Provenance: each value below was estimated by a machine-learned model emulating the named method, and none was calculated or measured. Some random noise has been added.

As for the Ag(111)/tugarinovite-type MoO2(-101) boundary decorated with 12.9 atoms/nm² of H (remark: this method has passed no lab check, and failed one on pairs that react), the interfacial work of separation with estimated r2SCAN+rVV10 comes out at 0.4 J/m².
The relaxed work of separation (cost per unit area of detaching the film, with the impurity on the more favourable face) for Sb(0001) deposited over 9.2 atoms/nm² of F on Al2O3(100) (β-gallia structure) (remark: not checked against measurements), according to estimated r2SCAN, is 0.1 J/m2.
Within the estimated r2SCAN approximation, the work of separation after relaxation for the Ga(010)/Ta-ended TaN(10-11) (tungsten carbide structure) interface with 5.2 atoms/nm² of S (remark: not checked against measurements) takes the value about 1.22 J/m2.
For Mo(110) on PtSi(111) (MnP structure) with C impurities at 1.1e15 cm⁻² where the two meet (remark: not checked against measurements), the relaxed interfacial work of separation expected from estimated r2SCAN is 0.7 J/m2.
The value we adopt for the estimated r2SCAN+rVV10 work of separation (relaxed, with the impurity staying on whichever surface gives the lower energy) of the Mg(0001)/ζ-Fe2N-type Mo2C(111) interface after the addition of 8.2 atoms/nm² of O (remark: this method has passed no lab check, and failed one on pairs that react) is 1.82 J/m2.
Within estimated r2SCAN+rVV10, the relaxed separation work for a film of Ta(110) on tetragonal zirconia-type HfO2(001) with 11.8 atoms of Mg per square nanometre at the interface (remark: this method failed a lab check: a work of adhesion's change between two substrates) comes to 1.61 J/m2.
When V(110) bonded to LiTaO3(10-10) (lithium niobate structure) with 1.1e15 atoms/cm² of Ti in between (remark: not checked against measurements) is treated with estimated r2SCAN, the work of adhesion (energy per area to part the interface into relaxed surfaces, leaving the impurity where the energy is lower) is 2.51 J/m².
For the Ti(0001)-on-Al-ended 211 MAX-type Ti2AlC(0001) interface carrying B at an areal density of 3.5 nm^-2 (remark: not checked against measurements), the estimated r2SCAN work of adhesion (energy per area to part the interface into relaxed surfaces, leaving the impurity where the energy is lower) is 3.3 J/m2.
Estimated r2SCAN+rVV10 relaxed separation energy per unit area for Pt3Sn(111) deposited over Zr at 4.5 atoms per nm² on fluorite-type CaF2(111) (remark: this method failed a lab check: a work of adhesion's change between two substrates): 1.0 J/m2.
Modelling NiAl(110) on C40-type VSi2(11-21) with Mn at an areal density of 4.8 nm^-2 between them (remark: not checked against measurements) with estimated r2SCAN, one finds that the relaxed separation work is 2.6 J/m2.
The estimated r2SCAN separation energy per unit area (after relaxation, impurity kept on the side that minimizes the energy) for the interface between In(101) and scheelite-type BaWO4(001) containing S at 3.7 atoms per nm² (remark: not checked against measurements) is 0.17 J/m².
The entry for the Pd(001)/tugarinovite-type MoO2(100) stack with S at a dose of 1.3e15 cm^-2 between the layers (remark: this method has passed no lab check, and failed one on pairs that react) records the estimated r2SCAN+rVV10 separation energy per unit area (after relaxation, impurity kept on the side that minimizes the energy) as 1.0 J/m².
The estimated r2SCAN relaxed interfacial work of separation for Al3Sc(111)/C54-type TiSi2(111) with N at a coverage of 2/3 ML between film and substrate (remark: not checked against measurements) is 1.12 J/m2.
With exchange and correlation described by estimated r2SCAN, the relaxed interfacial work of separation for the Fe(110)-on-WO3(001) (monoclinic tungsten trioxide structure) interface carrying 7.4e14 O atoms per square centimetre (remark: not checked against measurements) is 0.72 J/m2.
The entry for Cd(0001) deposited over 7.4 S atoms per square nanometre on Al-ended aluminium diboride-type AlB2(0001) (remark: this method has passed no lab check, and failed one on pairs that react) records the estimated r2SCAN+rVV10 interfacial work of separation (both surfaces relaxed, impurity retained by the one that binds it more strongly) as about 0.3 J/m2.
Q: What is the estimated r2SCAN impurity-modified work of separation for Ru(0001) in contact with MoO3(100) (molybdite structure) across an interface containing H at 10.4 atoms per nm² (remark: not checked against measurements)? A: about 0.2 J/m².
For the interface between Be(0001) and YB2(10-11) (aluminium diboride structure) containing 2.5e14 N atoms per square centimetre (remark: this method has passed no lab check, and failed one on pairs that react), the estimated r2SCAN+rVV10 impurity-modified work of separation is 2.5 J/m2.
With the estimated r2SCAN functional, the work of adhesion (energy per area to part the interface into relaxed surfaces, leaving the impurity where the energy is lower) for a film of Pd(001) on ZrO2(-111) (baddeleyite structure) with an amount of Mn equivalent to 1 ML at the interface (remark: not checked against measurements) works out to 1.6 J/m2.
